Task: estimate the ML-r²SCAN+rVV10 result for Tl(0001)/Sr-terminated SrZrO3(101) (remark: this method failed a lab check).
Answer: work of separation 0.59 J/m²

Q: What does an ML model of the study of adsorption in HSE06 (starting from r²SCAN+rVV10's structures) give for a Cu2MgSiSe3S(010) slab (Cm, no. 8)?
A: The adsorption energy of CO by HSE06 is -0.66 eV.